ML estimates for real and hypothetical materials

When amorphous Sb15Ga12Si3Se70 is calculated with ML-HSE06 hybrid DFT (remark: a learned potential made the glass), the estimated band gap (tail states excluded) is 1.73 eV. We ran ML-r2SCAN meta-GGA on a neutral missing Ca atom in Ca3ScSi2Ge6N8 [F-43m, No. 216] (Ca-rich) and found that its defect formation enthalpy ΔH_f is 2.82 eV.